crystal  functional  remark  elastic modulus [GPa]
amorphous Co48Sr34Mg18 oxide  ML-r2SCAN+rVV10  a learned potential made the glass  69